# Output of a DFT surrogate for known or invented materials (not simulated directly)

According to ML-r²SCAN shifted to the HSE06 gap, Sr2PdGeO6 (No. 87) has a lowest photon energy with direct absorption coefficient α_dir ≥ 10 μm⁻¹ of 2.41 eV. According to ML-DFT-r2SCAN, La3RhO6 (lanthanum rhodium oxide) (No. 10) has a centre of the most intense infrared absorption band of 376 cm⁻¹. At the ML-GW (G₀W₀@r²SCAN) level, ordered Ba1.5Sr1.5As2S8 (No. 166) shows a bandgap calculated with spin–orbit coupling (SOC) of 3.34 eV. According to ML-r²SCAN+rVV10, CaMg2Br3Cl3 (No. 62) has an average phonon wavenumber of 161 cm⁻¹.